Surrogate-model predictions

We ran ML-estimated DFT-HSE06 on P on Si's site next to Ti on C's site in 4H-SiC (P63mc) and found that its E_b ((P_Si–Ti_C) (q = +2) from P_Si (q = +1) + Ti_C (q = +1), positive = bound) is 0.36 eV.